These notes report only estimates from a machine-learned model of what the named methods would give, not calculations or measurements. Some random noise has been added.

With the ML-r2SCAN+rVV10 functional, the work of separation after relaxation for Nb(110) in contact with Ti-ended Mn5Si3-type Ti5Si3(0001) across an interface containing Mn at a dose of 3.5e14 cm^-2 (remark: this method has passed no lab check, and failed one on pairs that react) works out to 3.8 J/m².
Method: ML-HSE06; property: association energy (energy released on pairing, with all species neutral); structure: a defect pair in zinc-blende ZnSe with a single Na interstitial next to Sc occupying one Zn site; value: about 0.34 eV.
Going by ML-r2SCAN, the solute segregation energy (energy with the dopant at its preferred interface site less that with it in the semiconductor) for substitutional Bi on the Si site at the interface of SiGe(001) with an overlayer of amorphous Hf0.9Si0.1O1.45N0.36 (remark: an idealized interface; a learned potential made the glass) should be -0.81 eV.
The ML-HSE06 data give the total binding energy (energy released on assembling the neutral cluster from isolated neutral defects) for the vacancy-centred In3AsV cluster in silicon as 6.35 eV.
Evaluating the interfacial work of separation (both surfaces relaxed, impurity retained by the one that binds it more strongly) for the Au(111)/Ta3N5(011) (pseudobrookite structure) junction incorporating F at a dose of 1.2e15 cm^-2 (remark: not checked against measurements) with ML-r2SCAN gives 0.3 J/m2.
If you need the neutral-pair binding energy for Ru substituting for Si in the first coordination shell of the Pd_i defect in SiGe, ordered as zinc blende (the real alloy is random), ML-HSE06 gives about 1.6 eV.
In this work, the neutral binding energy (referenced to the two isolated neutral defects, positive if pairing is favoured) for one Se atom in place of a host O atom and the Br-on-O substitution side by side in rock-salt MgO at the ML-HSE06 level is about -0.01 eV.
The ML-r2SCAN+rVV10 result for the work of separation (relaxed separated slabs minus the joined interface, per unit area, with the impurity on its preferred side) of Pt(111) on andalusite-type Al2SiO5(001) with O impurities at 5.7e14 cm⁻² where the two meet (remark: this method failed a lab check: a work of adhesion's change between two substrates) is about 1.11 J/m2.
For a system consisting of a vacant site bordered by two Bi in substitutional positions in germanium after capturing interstitial O (remark: all defects neutral), the ML-HSE06 binding energy of the added interstitial is 1.7 eV.
Method: ML-r2SCAN; property: interface segregation energy (lowest-energy interface site minus semiconductor bulk site); structure: a single Sn atom replacing Ge where Er3Si5 meets Ge(001) (remark: an idealized interface); value: -0.3 eV.
Within the ML-HSE06 approximation, the binding energy (separated minus paired, all defects neutral) for an extra Zn atom between lattice sites immediately neighbouring interstitial Li in hexagonal La2O3 takes the value 1.3 eV.
At the ML-r2SCAN+rVV10 level, the impurity-modified work of separation for a layer of Au(111) on a substrate of LaGaO3(010) (orthorhombic perovskite structure) with S at a dose of 1.2e15 cm^-2 sandwiched between them (remark: this method failed a lab check: a work of adhesion's change between two substrates) is 0.5 J/m2.
In the ML-r2SCAN description of Tl(0001) bonded to scheelite-type LiYF4(112) with B at a coverage of 1/2 ML in between (remark: not checked against measurements), the relaxed adhesion energy (work per area to split the interface, minimized over which surface keeps the impurity) is about 0.07 J/m².
For the interface segregation energy (lowest-energy interface site minus semiconductor bulk site) of the V/Si(110) heterointerface hosting a substitutional B atom (remark: an idealized interface), ML-r2SCAN yields -1.7 eV.
Note that the ML-r2SCAN segregation energy (dopant energy at the best interface site minus that inside the semiconductor) for an extra F atom between lattice sites at the junction of Er and Si(110) (remark: an idealized interface) is -2.6 eV.
Within the ML-r2SCAN approximation, the relaxed adhesion energy (work per area to split the interface, minimized over which surface keeps the impurity) for Cu(001) in contact with B-ended aluminium diboride-type TaB2(0001) across an interface containing 11.4 atoms/nm² of Ti (remark: not checked against measurements) takes the value 4.0 J/m².
